An interstitial H atom in K3BAs2 (C2/c, no. 15) was studied in ML-hybrid DFT (HSE06) (remark: further charges may be stable), where its charge-state transition level (0/−) referenced to the VBM equals 1.03 eV.
Within ML-r2SCAN with HSE06 band edges, Li on Zn's site in Dy2ZnS4 (Pnma) (remark: further charges may be stable; 4f levels left out) is found to have a charge-state transition level (0/−) referenced to the VBM of 0.33 eV.
Within ML-hybrid DFT (HSE06), C at the O position in Cu3O4 (P21/c, no. 14) (remark: further charges may be stable) is found to have a charge-state transition level (0/−) referenced to the VBM of 1.12 eV.
Within ML-r2SCAN with HSE06 band edges, O vacancy in MgGaO(PO4) (C2/c) (remark: further charges may be stable) is found to have a charge-state transition level (0/−) referenced to the VBM of 5.67 eV.
Cr at the Al position in AlCd2AgTe4 (I-42m, no. 121) was studied in ML-r2SCAN+rVV10 with HSE06 band edges (remark: further charges may be stable), where its charge-state transition level (0/−) referenced to the VBM equals 0.96 eV.
Within ML-DD-RSH-CAM, Sn on In's site in InSb2Se4Cl (C2/m) (remark: further charges may be stable) is found to have a charge-state transition level (0/−) referenced to the VBM of 1.30 eV.
Ni at the Sn position in SnTiCa2Si2O10 (P-1, no. 2) was studied in ML-r2SCAN with HSE06 band edges (remark: further charges may be stable), where its charge-state transition level (0/−) referenced to the VBM equals 1.93 eV.
Within ML-r2SCAN with HSE06 band edges, Sn on Sb's site in CuGeSbI3 (P-3m1) (remark: further charges may be stable) is found to have a charge-state transition level (0/−) referenced to the VBM of 0.23 eV.
Cu on the Pt site in lisiguangite (PtCuBiS3) was studied in ML-DD-RSH-CAM (remark: further charges may be stable), where its charge-state transition level (0/−) referenced to the VBM equals 1.06 eV.
Within ML-DD-RSH-CAM, N on Se's site in AgCdInSe3 (Cm) (remark: further charges may be stable) is found to have a charge-state transition level (0/−) referenced to the VBM of 0.17 eV.
Within ML-r2SCAN with HSE06 band edges, Li at the Mg position in MgS2O5 (Pbcn, no. 60) (remark: further charges may be stable) is found to have a charge-state transition level (0/−) referenced to the VBM of 1.34 eV.
C at the N position in GaSr2GeN (P21/m, no. 11) was studied in ML-r2SCAN with HSE06 band edges (remark: further charges may be stable), where its charge-state transition level (0/−) referenced to the VBM equals 0.16 eV.
Within ML-hybrid DFT (HSE06), a Cu vacancy defect in ZrMgCu2TeSe3 (Cm, no. 8) (remark: further charges may be stable) is found to have a charge-state transition level (0/−) referenced to the VBM of 0.06 eV.
A B vacancy defect in BAlN2 (P3m1, no. 156) was studied in ML-r2SCAN with HSE06 band edges (remark: further charges may be stable), where its charge-state transition level (0/−) referenced to the VBM equals 1.46 eV.
Within ML-hybrid DFT (HSE06), C at the As position in In2ZnLa2TeAs4 (I-4, no. 82) (remark: further charges may be stable) is found to have a charge-state transition level (0/−) referenced to the VBM of 0.00 eV.
Zn at the Li position in Li8N2Te (I41md, no. 109) was studied in ML-hybrid DFT (HSE06) (remark: further charges may be stable), where its charge-state transition level (0/−) referenced to the VBM equals 2.86 eV.
Within ML-r2SCAN+rVV10 with HSE06 band edges, Mg at the Ga position in GaNa7P8 (F-43m, no. 216) (remark: further charges may be stable) is found to have a charge-state transition level (0/−) referenced to the VBM of 0.38 eV.
Within ML-r2SCAN with HSE06 band edges, Ce on Sr's site in BaSr2F6 (I4/mmm) (remark: further charges may be stable) is found to have a charge-state transition level (0/−) referenced to the VBM of 8.45 eV.
Within ML-hybrid DFT (HSE06), a Sr vacancy defect in Sr2GeTe4 (Pnma, no. 62) (remark: further charges may be stable) is found to have a charge-state transition level (0/−) referenced to the VBM of 0.55 eV.
S at the Cl position in gold(I) chloride (AuCl) (I41/amd, no. 141) was studied in ML-r2SCAN+rVV10 with HSE06 band edges (remark: further charges may be stable), where its charge-state transition level (0/−) referenced to the VBM equals 1.08 eV.
Within ML-hybrid DFT (HSE06), N at the Se position in Al2GeSe (I-42d, no. 122) (remark: further charges may be stable) is found to have a charge-state transition level (0/−) referenced to the VBM of 0.03 eV.
A N vacancy defect in germanium nitride (Ge3N4) (P63/m, no. 176) was studied in ML-r2SCAN with HSE06 band edges (remark: further charges may be stable), where its charge-state transition level (0/−) referenced to the VBM equals 2.52 eV.
Fe on Zn's site in LiZn2AlS4 (I-42m) was studied in ML-r2SCAN with HSE06 band edges (remark: further charges may be stable), where its charge-state transition level (0/−) referenced to the VBM equals 3.47 eV.
C on O's site in Y2Zr2O7 (P-1) was studied in ML-hybrid DFT (HSE06) (remark: further charges may be stable), where its charge-state transition level (0/−) referenced to the VBM equals 3.24 eV.
N vacancy in CuSiN2 (Pna21) was studied in ML-r2SCAN with HSE06 band edges (remark: further charges may be stable), where its charge-state transition level (0/−) referenced to the VBM equals 1.98 eV.
Rb on the Cd site in rubidium cadmium bromide (RbCdBr3) (P63/mmc, no. 194) was studied in ML-hybrid DFT (HSE06) (remark: further charges may be stable), where its charge-state transition level (0/−) referenced to the VBM equals 0.68 eV.
B at the Ge position in Mg2Ca2GeSi (P4mm, no. 99) was studied in ML-DD-RSH-CAM (remark: further charges may be stable), where its charge-state transition level (0/−) referenced to the VBM equals 0.00 eV.
Within ML-r2SCAN with HSE06 band edges, Mg at the Ga position in Ga3O7P (R3m, no. 160) (remark: further charges may be stable) is found to have a charge-state transition level (0/−) referenced to the VBM of 1.76 eV.
Sr at the Na position in SnCuNa3Se4 (P21, no. 4) was studied in ML-hybrid DFT (HSE06) (remark: further charges may be stable), where its charge-state transition level (0/−) referenced to the VBM equals 1.70 eV.
A Ge vacancy defect in Sc2GeO5 (C2/c, no. 15) was studied in ML-r2SCAN with HSE06 band edges (remark: further charges may be stable), where its charge-state transition level (0/−) referenced to the VBM equals 2.48 eV.
I at the O position in arsenic pentoxide (As2O5) (P212121, no. 19) was studied in ML-r2SCAN with HSE06 band edges (remark: further charges may be stable), where its charge-state transition level (0/−) referenced to the VBM equals 3.26 eV.
O at the As position in Sn4Cd4ZnAs4P6 (P-1, no. 2) was studied in ML-hybrid DFT (HSE06) (remark: further charges may be stable), where its charge-state transition level (0/−) referenced to the VBM equals 0.45 eV.